Within ML-r2SCAN, Sr$_{3}$Sc$_{2}$TeO$_{9}$ (Pc) is found to have a hole mass of 4 m_e.